Surrogate-model predictions

compound & case & method & migration barrier [eV] \\
\hline
diamond-cubic germanium & Si_i diffusion, net charge 0 & estimated HSE06 & 0.69 \\
tetragonal zirconium oxide & Pt_i diffusion, doubly positive & ML-predicted r2SCAN & 2.43 \\